Neural-network predictions (not first-principles results).

When C5H8N2O3 (No. 4) is calculated with ML-DFT (r2SCAN), the n is 1.604. We ran ML-r²SCAN+U and HSE06 on Cr2Co2AgPdO12 (No. 64) and found that its n is 2.92.